{"formula": "thallium cadmium zirconium selenide Tl₂CdZrSe₄", "sg": "I4̄2m", "xc": "ML-r²SCAN+rVV10", "shear modulus G [GPa]": 10.8}
{"formula": "uranium hafnium niobium phosphide U₃Hf₃NbP₈", "sg": "R3̄m", "xc": "ML-DFT (r2SCAN)", "shear modulus G [GPa]": 66}
{"formula": "Mn₂Nb₅Fe₃Pt₁₀ intermetallic", "sg": "Pmmn", "xc": "ML-DFT (r2SCAN)", "shear modulus G [GPa]": 96}
{"formula": "Sr₃Pa₃Ga₃WO₁₈", "sg": "Cmc2₁", "xc": "ML-DFT (r2SCAN)", "shear modulus G [GPa]": 58}
{"formula": "HfTiGeMoO₉", "sg": "P2₁/c", "xc": "ML-DFT (r2SCAN)", "shear modulus G [GPa]": 89}
{"formula": "RhHf2Te4", "sg": "C2/m", "xc": "ML-DFT (r2SCAN)", "shear modulus G [GPa]": 36.9}
{"formula": "BaY2CdO5", "sg": "Pnma", "xc": "ML-DFT (r2SCAN)", "shear modulus G [GPa]": 59}
{"formula": "TaIr2Te2", "sg": "Pbam", "xc": "ML-r²SCAN+rVV10", "shear modulus G [GPa]": 30.3}
{"formula": "LaAl₄Co₂Pt₆ intermetallic", "sg": "P4mm", "xc": "ML-DFT (r2SCAN)", "shear modulus G [GPa]": 67}
{"formula": "lanthanum copper nickel oxide La₃CuNi₂O₁₂", "sg": "I4̄m2", "xc": "ML-r²SCAN+rVV10", "shear modulus G [GPa]": 42.1}
{"formula": "Nd₃Tm₂Si₃B", "sg": "Cmm2", "xc": "ML-DFT (r2SCAN)", "shear modulus G [GPa]": 47.4}
{"formula": "LaCu₂GaRh intermetallic", "sg": "P4/nmm", "xc": "ML-DFT (r2SCAN)", "shear modulus G [GPa]": 26.3}